Al1 La2 Ni1 O6 (C2/c, monoclinic) / ML-r²SCAN+U shifted to the HSE06 gap / refractive index at 589 nm: 2.5
Cs2 F4 Sn1 (Pnma, orthorhombic) / ML-r²SCAN shifted to the HSE06 gap / refractive index at 589 nm: 1.7
K1 O3 P1 (Pnma, orthorhombic) / ML-r²SCAN shifted to the HSE06 gap / refractive index at 589 nm: 1.5
Ag1 As6 Ba10 Bi1 Ca2 (P2_1, monoclinic) / ML-r²SCAN shifted to the HSE06 gap with spin–orbit coupling / refractive index at 589 nm: 3.4
Mn2 O10 Pt1 Sr4 (Cmce, orthorhombic) / ML-r²SCAN+U shifted to the HSE06 gap / refractive index at 589 nm: 2.3
SrCa5Br12 (C2/m) / ML-r²SCAN+rVV10 shifted to the HSE06 gap / refractive index at 589 nm: 1.8
As5 F6 H8 O6 P15 (P1, triclinic) / ML-r²SCAN+rVV10 shifted to the HSE06 gap / refractive index at 589 nm: 2.1
C2 Cs2 F1 (C2/m, monoclinic) / ML-r²SCAN shifted to the HSE06 gap / refractive index at 589 nm: 1.8
Ag5 Bi1 F8 (C2/m, monoclinic) / ML-r²SCAN shifted to the HSE06 gap / refractive index at 589 nm: 1.9
C10H18P2Pb (C2/c) / ML-r²SCAN+rVV10 shifted to the HSE06 gap / refractive index at 589 nm: 2.1
Sr2YNdO5 (Cmc21) / ML-r²SCAN+U shifted to the HSE06 gap / refractive index at 589 nm: 1.9
Fr4CsRbF6 (Cmcm) / ML-r²SCAN shifted to the HSE06 gap / refractive index at 589 nm: 1.6
Br6 Na1 Rb1 Se1 (P312, trigonal) / ML-r²SCAN+rVV10 shifted to the HSE06 gap / refractive index at 589 nm: 2.3
Na2CaCeTe4 (P2/m) / ML-r²SCAN+rVV10 shifted to the HSE06 gap / refractive index at 589 nm: 2.9
Bi2 Br1 Cd1 Cl1 O4 Zn1 (Pm, monoclinic) / ML-r²SCAN+rVV10 shifted to the HSE06 gap / refractive index at 589 nm: 2.2
Cl6 Li1 Pb1 Y1 (P-31c, trigonal) / ML-r²SCAN+rVV10 shifted to the HSE06 gap / refractive index at 589 nm: 1.9
Rb2TeOF4 (Cmcm) / ML-r²SCAN shifted to the HSE06 gap / refractive index at 589 nm: 1.6
K2 Rb4 Te9 Zr3 (C2, monoclinic) / ML-r²SCAN+rVV10 shifted to the HSE06 gap / refractive index at 589 nm: 3.0
Cu3 La1 O12 Ru4 (Imm2, orthorhombic) / ML-r²SCAN+U / refractive index at 589 nm: 2.9
C7H12Br3NO4S (P-1, triclinic) / ML-r²SCAN+rVV10 shifted to the HSE06 gap / refractive index at 589 nm: 1.8
Se15H14Bi2N2O (P21212) / ML-r²SCAN+rVV10 shifted to the HSE06 gap / refractive index at 589 nm: 2.9
Ba2 Bi1 Cs2 Sb1 (P4mm, tetragonal) / ML-r²SCAN+rVV10 shifted to the HSE06 gap / refractive index at 589 nm: 3.4
Mg1 S6 Si2 Sr1 (C2/c, monoclinic) / ML-r²SCAN shifted to the HSE06 gap / refractive index at 589 nm: 2.3
H1 Li1 O3 P1 Rb1 (C2, monoclinic) / ML-r²SCAN shifted to the HSE06 gap / refractive index at 589 nm: 1.6